{"compound": "Li3P7", "space_group": "P212121", "system": "Ge on P's site", "method": "ML-r2SCAN with HSE06 band edges", "remark": "further charges may be stable", "(−/0) CTL above the VBM [eV]": 0.48}
{"compound": "Li6IrO6", "space_group": "R-3, No. 148", "system": "Mg_Ir defect", "method": "ML-r2SCAN with HSE06 band edges", "remark": "further charges may be stable", "(−/0) CTL above the VBM [eV]": 1.15}
{"compound": "Bi15Mg32VO72", "space_group": "P3", "system": "V vacancy", "method": "ML-HSE06 hybrid DFT", "remark": "further charges may be stable", "(−/0) CTL above the VBM [eV]": 2.21}
{"compound": "GeS2 (germanium disulphide)", "space_group": "I41/acd, No. 142", "system": "P_S defect", "method": "ML-r2SCAN+rVV10 with HSE06 band edges", "remark": "further charges may be stable", "(−/0) CTL above the VBM [eV]": 1.82}
{"compound": "Zn2TeSe", "space_group": "R3m, No. 160", "system": "Bi_Te defect", "method": "ML-r2SCAN+rVV10 with HSE06 band edges", "remark": "further charges may be stable", "(−/0) CTL above the VBM [eV]": 0.48}
{"compound": "AgInGeSe4", "space_group": "I-4, No. 82", "system": "Au_Ge defect", "method": "ML-r2SCAN+rVV10 with HSE06 band edges", "remark": "further charges may be stable", "(−/0) CTL above the VBM [eV]": 0.87}
{"compound": "Ag2Al2Se3S", "space_group": "C2, No. 5", "system": "Br_Se defect", "method": "ML-HSE06 hybrid DFT", "remark": "further charges may be stable", "(−/0) CTL above the VBM [eV]": 2.48}
{"compound": "CdAl4Sb4Se", "space_group": "R3m", "system": "Sb on Se's site", "method": "ML-r2SCAN+rVV10 with HSE06 band edges", "remark": "further charges may be stable", "(−/0) CTL above the VBM [eV]": 0.23}